Output of a DFT surrogate (not first-principles results)

SrCaRu2Ge2 (Immm), (105) surface
functional: ML-RPBE
adsorption energy of N by RPBE: -0.55 eV